Predictions of a model fitted to DFT

1. triclinic LiBe6VNi6Pt (P1, triclinic): ML-DFT-r2SCAN plasma energy ħω_p 2.92 eV
2. amorphous Zn36Ge32W23In9 oxide: ML-DFT-r2SCAN (remark: a learned potential made the glass) static dielectric constant 10.6
3. P5TaFe4 (P4/mmm): ML-DFT-r2SCAN G-modulus 129 GPa
4. monoclinic Zr2GeO6(001) (P21/c, monoclinic): ML-DFT-r2SCAN γ_surf 1.20 J/m2